Estimates for ideal, clean interfaces

ML-r2SCAN+rVV10 run on film of BaAg5(11-21) [P6/mmm] on molybdenum dioxide (100) [P42/mnm] finished: work of separation = 1.3 J/m²
ML-r2SCAN+rVV10 run on film of pentatungsten trisilicide (110) [I4/mcm] on lead selenide (110) [Fm-3m] (remark: this method failed a lab check: work of separation) finished: work of separation = 1.8 J/m²